Estimates for ideal, clean interfaces

hexagonal Ta2GaC(0001) on a cubic Li3Sb(111) substrate by ML-r²SCAN+rVV10 (remark: this method failed a lab check: work of separation) -> work of separation 1.73 J/m²
tetragonal NbTe4(100) on a tetragonal GdVO4(100) substrate by ML-r²SCAN+rVV10 (remark: this method failed a lab check: work of separation) -> work of separation 0.41 J/m²
tetragonal CoPt(101) on an orthorhombic TaVO5(010) substrate by ML-r²SCAN+rVV10 (remark: this method failed a lab check: work of separation) -> work of separation 0.87 J/m²
I41/amd TaBO4(110) on Pm-3m CsPbCl3(100) by ML-r²SCAN+rVV10 -> work of separation 0.41 J/m²
CoAl(110) on top of wolframite-structured MgWO4(−111) by ML-r²SCAN+rVV10 (remark: this method failed a lab check: a work of adhesion's change between two substrates) -> work of separation 1.14 J/m²
cubic V3Ge(100) on an orthorhombic Zr2Se(010) substrate by ML-r²SCAN+rVV10 -> work of separation 3.03 J/m²
cubic Nb3Pt(110) on a rhombohedral LaAlO3(10-14) substrate by ML-r²SCAN+rVV10 (remark: this method failed a lab check: work of separation) -> work of separation 2.16 J/m²
I4/mmm MoSi2(001) on I4/mmm PbF4(001) by ML-r²SCAN+rVV10 (remark: this method failed a lab check: work of separation) -> work of separation 3.38 J/m²
In(101) on top of B-type pentoxide-structured Ta2O5(110) by ML-r²SCAN+rVV10 (remark: this method failed a lab check: a work of adhesion's change between two substrates) -> work of separation 0.82 J/m²
tetragonal WSi2(110) on an orthorhombic Ti3B4(001) substrate by ML-r²SCAN+rVV10 -> work of separation 3.78 J/m²
K(110) on top of CrB-structured YSi(111) by ML-r²SCAN+rVV10 (remark: this method has passed no lab check, and failed one on pairs that react) -> work of separation 0.62 J/m²
I4/mmm TiAl3(112) on P-3m1 Sb2Te(0001) by ML-r²SCAN+rVV10 -> work of separation 1.11 J/m²
tetragonal TiAl(110) on a cubic ScAuSn(100) substrate by ML-r²SCAN+rVV10 (remark: this method failed a lab check: work of separation) -> work of separation 2.45 J/m²
Na(110) on top of S-terminated 211 MAX-structured Ti2SC(0001) by ML-r²SCAN+rVV10 (remark: this method has passed no lab check, and failed one on pairs that react) -> work of separation 1.7 J/m²
R3c BiAlO3(11-20) on Fm-3m BaF2(110) by ML-r²SCAN+rVV10 -> work of separation 0.79 J/m²
P4/mmm TiAl(101) on P-3m1 MgAl2C2(0001) by ML-r²SCAN+rVV10 (remark: this method failed a lab check: work of separation) -> work of separation 2.12 J/m²
cubic YB6(110) on an orthorhombic Zn2SnO4(001) [spinel (100)] substrate by ML-r²SCAN+rVV10 (remark: this method failed a lab check: work of separation) -> work of separation 2.5 J/m²
cubic PtAs2(100) on a cubic SrTiO3(100) substrate by ML-r²SCAN+rVV10 -> work of separation 0.74 J/m²
hexagonal TaB2(10-11) on a cubic VTc(100) substrate by ML-r²SCAN+rVV10 -> work of separation 4.96 J/m²
cubic Ti3InN(111) on a monoclinic Zn2V2O7(110) substrate by ML-r²SCAN+rVV10 (remark: this method failed a lab check: work of separation) -> work of separation 3.01 J/m²
cubic YH2(111) on a tetragonal TiSb2(112) substrate by ML-r²SCAN+rVV10 -> work of separation 1.76 J/m²
Fm-3m BaF2(111) on Fm-3m KCl(100) by ML-r²SCAN+rVV10 -> work of separation 0.24 J/m²
cubic Co2FeAl(100) on an orthorhombic NiB(111) substrate by ML-r²SCAN+rVV10 -> work of separation 4.68 J/m²
orthorhombic Ca2Ga2O5(010) on a cubic Sr3BiN(110) substrate by ML-r²SCAN+rVV10 -> work of separation 1.2 J/m²
P63/mmc Hf(10-10) on Immm V3B4(001) by ML-r²SCAN+rVV10 -> work of separation 4.62 J/m²
rhombohedral PdCoO2(0001) on an orthorhombic SiSe2(100) substrate by ML-r²SCAN+rVV10 (remark: this method failed a lab check: work of separation) -> work of separation 2.01 J/m²
cubic V3Sb(110) on a hexagonal Hf(0001) substrate by ML-r²SCAN+rVV10 -> work of separation 4.28 J/m²
tetragonal TiAl(110) on a cubic Cu(111) substrate by ML-r²SCAN+rVV10 -> work of separation 3.21 J/m²
cubic Co3O4(110) on an orthorhombic LaCrO3(001) substrate by ML-r²SCAN+rVV10 -> work of separation 2.35 J/m²
orthorhombic TiB(101) on a tetragonal Ta2Ni(101) substrate by ML-r²SCAN+rVV10 -> work of separation 5.2 J/m²
tetragonal Ta2Se(001) on a trigonal SrZn2P2(0001) substrate by ML-r²SCAN+rVV10 (remark: this method failed a lab check: work of separation) -> work of separation 0.56 J/m²
orthorhombic NiSi(011) on a tetragonal Mn2Au(103) substrate by ML-r²SCAN+rVV10 -> work of separation 2.82 J/m²